Neural-network predictions for materials that may not exist.

According to ML-r2SCAN+rVV10, EuRbAsSe3 (#14) has an effective hole mass of 29.9 mₑ.